Output of a DFT surrogate for real and hypothetical materials (not calculations)

compound & space group & method & interband ε2 (2 eV) \\
\hline
Ga$_3$InSc & I4mm & ML-DFT (r2SCAN) & 35.1 \\